Compound & Space group & Functional & Result \\
\hline
YTaMn$_{4}$ & R3m & ML-r2SCAN & elastic constant C$_{13}$ 27 GPa \\
Mo$_{24}$N$_{13}$ & Pm & ML-r2SCAN & minimum plasma frequency 2.60 eV \\
Ba$_{3}$ZnIn$_{3}$Ni$_{6}$Au$_{2}$ & P4/nmm & ML-r2SCAN & reflectance trough wavelength 455 nm \\
Ba$_{2}$Zn$_{3}$In$_{2}$Ga$_{4}$Sn$_{7}$ & P$\bar{4}$m2 & ML-r2SCAN & average elastic wave velocity v$_{m}$ 1.69 km/s \\